Learned estimates of DFT results

a solid solution of manganese in gold at a temperature of 550 K was studied in ML-r2SCAN, where its free energy of segregation to grain boundaries equals -0.05 eV.